ML-r2SCAN gives α-In(IO3)3 (300 K) an isotopically pure lattice thermal conductivity of 1.1 W/m·K.
ML-r2SCAN+rVV10 predicts that YIn3Cl4O in Pbca (at 300 K) has an isotopically pure lattice thermal conductivity of 0.4 W/m·K.
ML-r2SCAN+rVV10 gives ZnCd2Se3 in I-4m2 (temperature: 300) a Tr(κ_L)/3 of the isotopically pure material at 300 K (BTE, r2SCAN functional) of 5 W/m·K.
ML-r2SCAN+U predicts that Zn2MnO4 in P4_322 (300 K) has an isotopically pure lattice thermal conductivity of 12 W/m·K.